SbAsO2 (Fm-3m) by ML-r2SCAN+rVV10 → reflectance at 550 nm 58.2 %
Ag2YSr (P4/mmm) by ML-r2SCAN meta-GGA → reflectance at 633 nm 42.2 %